crystal & space group & theory & shear modulus G [GPa] \\
\hline
Mg12Ti3In4Mo2Pd & P4/mmm & ML-DFT (r2SCAN) & 38.4 \\